# Neural-network predictions (not calculations)

We ran ML-r²SCAN on La2 O7 Pt2 in Fd-3m, No. 227 (temperature: 300) and found that its κL (avg., isotopically pure, 300 K, r2SCAN-BTE) is 12.5 W/m·K.

When Ge1 Mg2 O5 Ru1 S1 in P-42m, No. 111 is calculated with ML-r²SCAN, the κL (avg., isotopically pure, 300 K, r2SCAN-BTE) is 19.3 W/m·K.

When Mg18 Pd3 S30 Sc4 in P3m1, No. 156 (at 300 kelvin) is calculated with ML-r²SCAN, the isotopically pure κph is 3.7 W/m·K.

We ran ML-r²SCAN on Ca1 Cu1 S3 Sb1 in Pmn21, No. 31 and found that its κL (avg., isotopically pure, 300 K, r2SCAN-BTE) is 1.05 W/m·K.

When Hg1 Li2 Si1 Te4 in C2, No. 5 is calculated with ML-r2SCAN+rVV10, the κL (avg., isotopically pure, 300 K, r2SCAN-BTE) is 1.07 W/m·K.

We ran ML-r2SCAN+rVV10 on As4 Ge1 In2 Mg1 in I-42m, No. 121 and found that its κL (avg., isotopically pure, 300 K, r2SCAN-BTE) is 12.6 W/m·K.

We ran ML-r2SCAN+rVV10 on As2 Ba1 Ca2 in C2/c, No. 15 (at 300 kelvin) and found that its isotopically pure κph is 1.84 W/m·K.

We ran ML-r2SCAN+rVV10 on Br2 O1 Sb1 in C2, No. 5 (at 300 kelvin) and found that its isotopically pure κph is 1.15 W/m·K.

We ran ML-r²SCAN on Cr1 O6 W1 in Pbcm, No. 57 and found that its κL (avg., isotopically pure, 300 K, r2SCAN-BTE) is 4.3 W/m·K.

When As1 Cu1 In1 O5 in Pnna, No. 52 (at 300 kelvin) is calculated with ML-r2SCAN+rVV10, the isotopically pure κph is 4.4 W/m·K.

When O1 Se1 Th1 in P4/nmm, No. 129 is calculated with ML-r2SCAN+rVV10, the κL (avg., isotopically pure, 300 K, r2SCAN-BTE) is 8.0 W/m·K.

We ran ML-r2SCAN+rVV10 on I4 W1 in Cmc21, No. 36 and found that its κL (avg., isotopically pure, 300 K, r2SCAN-BTE) is 0.93 W/m·K.

We ran ML-r²SCAN on Ba3 Ca1 O9 Sb2 in P-3m1, No. 164 (at 300 kelvin) and found that its isotopically pure κph is 3.8 W/m·K.

We ran ML-r²SCAN on Cu2 Si1 Te4 Zn1 in Pc, No. 7 (at 300 kelvin) and found that its isotopically pure κph is 6.9 W/m·K.

When Cs4 Cu1 Ni1 P3 Sb1 in Amm2, No. 38 (temperature: 300) is calculated with ML-r²SCAN, the κL (avg., isotopically pure, 300 K, r2SCAN-BTE) is 0.40 W/m·K.

When Cu2 S1 Se3 Sn1 Zn1 in Cm, No. 8 (at 300 kelvin) is calculated with ML-r2SCAN+rVV10, the isotopically pure κph is 7.2 W/m·K.

We ran ML-r²SCAN on Hf1 O12 Sr3 Zn1 Zr3 in P1, No. 1 and found that its κL (avg., isotopically pure, 300 K, r2SCAN-BTE) is 2.33 W/m·K.

We ran ML-r2SCAN+rVV10 on Lu2 S3 Te2 Zn2 in C2/c, No. 15 (at 300 kelvin) and found that its isotopically pure κph is 3.17 W/m·K.

We ran ML-r²SCAN on Cd4BeO5 in I-4 and found that its κL (avg., isotopically pure, 300 K, r2SCAN-BTE) is 5.5 W/m·K.

When Bi3 Ge1 Hf1 O36 Ta11 in P1, No. 1 (temperature: 300) is calculated with ML-r²SCAN, the κL (avg., isotopically pure, 300 K, r2SCAN-BTE) is 1.96 W/m·K.

When Cl1 P1 Zn2 in R-3m, No. 166 (at 300 kelvin) is calculated with ML-r2SCAN+rVV10, the isotopically pure κph is 1.53 W/m·K.

When Bi1 Mo1 O4 in Pna21, No. 33 (at 300 kelvin) is calculated with ML-r2SCAN+U, the isotopically pure κph is 2.25 W/m·K.

When O8 Te3 Ti1 in Ia-3, No. 206 (at 300 kelvin) is calculated with ML-r²SCAN, the isotopically pure κph is 1.33 W/m·K.

We ran ML-r²SCAN on Lu1 O3 Tl1 in P63cm, No. 185 (temperature: 300) and found that its κL (avg., isotopically pure, 300 K, r2SCAN-BTE) is 4.8 W/m·K.